Machine-learning estimates, not calculations

ML-predicted hybrid DFT (HSE06) predicts that the Be–Na complex (Be_i–Na_Ga) in α-gallium mononitride has a complex binding energy (energy released on pairing) for neutral pair from neutral constituents of 7.76 eV. ML-predicted hybrid DFT (HSE06) gives the Si–C complex (Si_Hf–C_Zr) in ordered Hf0.5Zr0.5O2 [Pc, #7] (ordered alloy phase) a complex binding energy (energy released on pairing) for C_Zr^-4 + Si_Hf^-2 -> (C_Zr–Si_Hf)^-6 of 0.12 eV. ML-predicted DFT (r2SCAN) gives diffusion of interstitial Mg in carborundum (SiC) [P6_3mc, #186] (4H, charge state +2) a migration barrier of 2.39 eV. surrogate DFT (r2SCAN) gives diffusion of interstitial Nb in aluminium arsenide (AlAs) [F-43m, #216] (zinc-blende, charge state +1) a migration barrier of 1.7 eV. ML-estimated hybrid DFT (HSE06) predicts that N on O's site next to S on O's site in rutile GeO2 [P42/mnm] (remark: shallow levels aren't counted) has a (0/-1) thermodynamic transition level above the valence band edge of 2.31 eV. estimated hybrid DFT (HSE06) predicts that the vacancy–Nb complex (V_La–Nb_La) in rhombohedral lanthanum aluminium oxide [R-3c, #167] has a complex binding energy (energy released on pairing) for Nb_La^0 + V_La^-3 -> (Nb_La–V_La)^-3 of 0.2 eV. ML-predicted hybrid DFT (HSE06) gives the Mn–Cl complex (Mn_i–Cl_i) in diamond cubic elemental silicon a complex binding energy (energy released on pairing) for Fermi energy at the valence band edge of 0.13 eV. estimated hybrid DFT (HSE06) gives Bi on C's site next to a vacancy of C in C [Fd-3m] (remark: shallow levels aren't counted) a (+1/0) thermodynamic transition level below the conduction band edge of 4.22 eV.